## hexagonal MgSi4Al(0001) surface in P63mc
ML-r²SCAN results
surface energy: 0.87 J/m2

## rhombohedral Al17Si2P17 in R3m
ML-r²SCAN results
predicted band gap: 0.86 eV

## tetragonal Rb2GaH4(101) surface in P42/mnm, from the bulk band edges
ML-r²SCAN results
ionization energy: 3.53 eV

## Ba0.5Sr0.5Zr0.5Hf0.5O3/KxAg1−xTaO3 (x = 0.5) heterojunction, pseudomorphic on K0.5Na0.5NbO3(001)
an ML model of a dielectric-dependent hybrid with spin–orbit coupling results
remark: this method failed a lab check
hole barrier from the first layer into the second: -0.50 eV

## Rh2Sn–c-BN (110) interface
ML-r2SCAN with HSE06 band edges results
remark: this method failed a lab check
electron barrier: 2.86 eV

## VNi2Ga on AlP(001)
ML-r2SCAN with HSE06 band edges results
remark: this method failed a lab check
electron barrier: 0.62 eV

## TiAs2O7 in C2/c, Si on Ti's site
ML-r2SCAN with HSE06 band edges results
remark: further charges may be stable
transition level above valence band (+1/0): 1.15 eV

## monoclinic ZrCr2Ag2SnS8 in C2/c
ML-r2SCAN+rVV10 results
remark: without LO-TO splitting
top optical phonon: 374 cm-1